These calculated values have been blurred a little, so none is exact

Calculations on the Li-S pair (Li_i–S_O) in monoclinic HfO2 [P21/c] with approximate HSE06 (remark: a level of S_O–Li_i may be missing) yield a charge-state transition level (3+/+) referenced to the VBM of 1.98 eV. With approximate HSE06, we obtain for the vacancy-Y pair (VO–YHf) in ordered Hf0.5Zr0.5O2 [Pc] (ordered alloy structure) a binding energy of the complex ((Y_Hf-V_O)[+] formed from Y_Hf[-] + V_O[2+], energy cost of separating the pair) of 0.73 eV. With approximate HSE06, we obtain for the N-H pair (N_i–H_i) in 4H-SiC a charge-state transition level (+/0) referenced to the VBM of 0.86 eV. Calculations on the Li-B pair (Li_i–B_Si) in alpha-quartz SiO2 with approximate HSE06 yield a binding energy of the complex (EF = Ev + Eg/2, energy cost of separating the pair) of 1.63 eV. With approximate r2SCAN, we obtain for Hf interstitial migration in gallium nitride GaN (q=+2) (remark: In r2SCAN a form with the displaced host atom further from the guest, or the host further rearranged, lies up to 0.1 eV below the lowest compact form) a migration energy for two-dimensional diffusion in the (0 0 1) plane of 1.75 eV. Calculations on C on N's site next to Mg on B's site in h-BN [P63/mmc] with approximate HSE06 yield a binding energy of the complex ((C_N-Mg_B)[+] formed from C_N[0] + Mg_B[+], energy cost of separating the pair) of 0.6 eV. With approximate HSE06, we obtain for the S-Ge pair (SN–GeAl) in aluminum nitride AlN a binding energy of the complex (neutral pair from neutral constituents, energy cost of separating the pair) of 2.34 eV. With approximate HSE06, we obtain for the Sn-Se pair (SnGa–SeAs) in gallium arsenide GaAs a binding energy of the complex (EF = Ev + Eg/2, energy cost of separating the pair) of -0.54 eV.